# Output of a DFT surrogate for known or invented materials

ML-r²SCAN gives trigonal Fe2Li8Se6Te4Zn3 (P3m1, trigonal) a shear modulus of 15.5 GPa.
ML-r²SCAN predicts that hexagonal tungsten aluminum carbide WAl2C2 (P-6m2, hexagonal) has a shear modulus of 125 GPa.
ML-r²SCAN gives tetragonal Ti-Ni-Pd compound Ti8Ni3Pd (P4/mmm, tetragonal) a shear modulus of 64 GPa.
ML-r²SCAN predicts that Mn2Pd3Ga (P-3m1) has a shear modulus of 36.1 GPa.
ML-r2SCAN+rVV10 gives DyCuW2O8 (P2/m) a shear modulus of 47.3 GPa.
ML-r2SCAN+rVV10 gives monoclinic P20Te3 (Pc, monoclinic) a shear modulus of 18.0 GPa.
ML-r²SCAN predicts that trigonal Nb13PdS3SeSi3 (P-3m1, trigonal) has a shear modulus of 70 GPa.
ML-r2SCAN+rVV10 predicts that TlCuZrTe3 (Cmcm) has a shear modulus of 19.9 GPa.
ML-r2SCAN+rVV10 gives cubic Ag-Cu compound AgCu (Fm-3m, cubic) a shear modulus of 33.3 GPa.
ML-r2SCAN+rVV10 gives tetragonal AsLi2RbS4 (I4mm, tetragonal) a shear modulus of 12.0 GPa.
ML-GGA-PBEsol predicts that tetragonal Ca-Rh-Bi compound CaRhBi2 (P4/nmm, tetragonal) has a shear modulus of 24.1 GPa.
ML-r²SCAN predicts that orthorhombic Au2Hg2SbTe4 (Cmmm, orthorhombic) has a shear modulus of 13.8 GPa.
ML-r²SCAN predicts that tetragonal Au-In-Sn compound Au6InSn (I4/mmm, tetragonal) has a shear modulus of 14.9 GPa.
ML-r²SCAN predicts that orthorhombic erbium yttrium aluminum oxide ErYAl2O6 (Pmc2_1, orthorhombic) has a shear modulus of 127 GPa.
ML-r²SCAN gives hexagonal CSi2V4 (P6_222, hexagonal) a shear modulus of 137 GPa.
ML-r²SCAN gives hexagonal zirconium silver germanide ZrAgGe (P-62m, hexagonal) a shear modulus of 58 GPa.